A fitted model's guesses for possibly hypothetical materials (not simulated directly)

According to ML-r2SCAN with HSE06 band edges, a magnesium substitutional on strontium (MgSr) in TiSrIn2Se3S [Cm] (Δμ at the growth limit of lowest defect ΔH_f) (remark: further charges may be stable) has a defect formation energy at mid-gap of 0.7 eV.
At the ML model of a learned potential level, Ga56Sb29As15 glass shows a specific mass of 5.2 g cm⁻³.